Estimated by a model fitted to DFT

| crystal | space group | system | functional | result |
|---|---|---|---|---|
| sinoite (disilicon dinitride oxide) | - | nitrogen-site tellurium paired with a vacant oxygen site (Te_N–Va_O) | estimated HSE06 hybrid DFT | binding energy (positive if they attract) (Te_N(+1) + v_O(0) → Te_N–v_O(+1)) 0.97 eV |
| germanium-I | - | substitutional tellurium paired with the oxygen interstitial (Te_Ge–O_i) | ML-predicted HSE06 hybrid DFT | binding energy (positive if they attract) (between neutral defects) 0.11 eV |
| 2H-tungsten(IV) sulfide | - | tungsten-site tin paired with a vacant tungsten site (Sn_W–Va_W) | estimated HSE06 hybrid DFT | binding energy (positive if they attract) (Fermi level at the conduction band's bottom) -0.71 eV |
| 4H-carborundum | - | carbon-site gallium paired with silicon-site germanium (Ga_C–Ge_Si) | ML-predicted HSE06 hybrid DFT | binding energy (positive if they attract) (Ga_C(-1) + Ge_Si(0) → Ga_C–Ge_Si(-1)) -0.07 eV |
| bromellite (beryllium monoxide) | - | oxygen-site nitrogen paired with beryllium-site tantalum (N_O–Ta_Be) | ML-HSE06 hybrid DFT | binding energy (positive if they attract) (N_O(-1) + Ta_Be(-1) → N_O–Ta_Be(-2)) -0.18 eV |
| hexagonal gallium mononitride | - | nitrogen-site phosphorus paired with the oxygen interstitial (P_N–O_i) | ML-HSE06 hybrid DFT | binding energy (positive if they attract) (P_N(+1) + O_i(+1) + 2 h⁺ → P_N–O_i(+4)) 2.28 eV |
| zirconium oxide | P2_1/c | interstitial aluminum diffusion, monoclinic, triply positive | ML-r2SCAN meta-GGA | migration barrier 2.25 eV |
| diamond (carbon) | - | substitutional silicon paired with the lithium interstitial (Si_C–Li_i) | ML-estimated HSE06 hybrid DFT | binding energy (positive if they attract) (Fermi level at the valence band's top) 0.22 eV |